To the reader: each result here is what a machine-learned model estimates the named functional would give, not a calculation or measurement. Some random noise has been added.

The ML-estimated HSE06 number for the E_bind (isolated defects minus complex) for neutral defects of the V_B–Li_B pair in cubic BAs is about 1.6 eV.
For the Pt–Sb complex (Pt_i–Sb_P) in zinc-blende InP (F-43m), the ML-estimated HSE06 Eb (energy cost of separating the pair) for neutral pair from neutral constituents is 0.67 eV.
Entry for a vacancy of O next to Re on Ti's site in tetragonal SrTiO3 (I4/mcm): ML-estimated HSE06 binding energy (positive if they attract) (between neutral defects) = about 1.45 eV.
Next is the (V_{Sr} + N_{O}) complex in tetragonal strontium titanate (I4/mcm, #140), where ML-estimated HSE06 puts the pairing energy (neutral pair from neutral constituents, positive if bound) at -0.50 eV.
Note that the ML-estimated HSE06 binding energy Eb (neutral pair from neutral constituents, energy cost of separating the pair) for a defect pair of a Zn interstitial defect and B incorporated on the Al sublattice in θ-Al₂O₃ is 2.29 eV.
If ML-estimated HSE06 is used for a Mn substitutional on Zn adjacent to a vacancy on the Zn sublattice in zinc monoxide, the resulting pairing energy (positive means attraction) for neutral defects is 3.3 eV.
Estimated binding energy (positive if they attract) (between neutral defects) for the Au-Be pair (Au_i–Be_Zn) in zinc-blende ZnS (F-43m) (ML-estimated HSE06): 0.7 eV.
Method: ML-estimated HSE06; property: defect-pair binding energy (all species neutral, positive for attraction); structure: substitutional Br on the Se site next to the Ru adatom in single-layer MoSe2; value: 2.3 eV.
For a defect pair of a missing Te atom and F incorporated on the Te sublattice (v(Te)–F(Te)) in zinc telluride (ZnTe), the binding energy Eb (positive if bound) for neutral defects at the ML-estimated HSE06 level of theory is 0.3 eV.
For the vacancy–phosphorus complex (V_B–P_N) in hexagonal BN, ML-estimated HSE06 gives the binding energy (neutral pair from neutral constituents, positive means attraction) as 6.42 eV.
Entry for P on O's site next to Ta on Al's site in α-Al2O3 (R-3c): ML-estimated HSE06 binding energy (positive if they attract) (between neutral defects) = about 5.5 eV.
Using ML-estimated HSE06, we find that the E_bind for neutral pair from neutral constituents (positive means attraction) for a vacancy of O next to interstitial Ti in rhombohedral LaAlO3 (R-3c) is about 2.1 eV.
Modelling the complex formed by a Co substitutional on Mo and a Mn interstitial in 2H-MoS₂ (P6₃/mmc) with ML-estimated HSE06, one finds that the association energy (neutral defects, energy cost of separating the pair) is about 2.1 eV.
The value we adopt for the ML-estimated HSE06 association energy (neutral defects, energy cost of separating the pair) of the Si_Mo-B_i complex in 2H-MoS2 (P6_3/mmc) is 3.54 eV.
The ML-estimated HSE06 functional places the binding energy of the complex for neutral defects (energy cost of separating the pair) for a substitutional Cr impurity at the W site next to a Nb interstitial in 2H-WSe2 at about 3.8 eV.
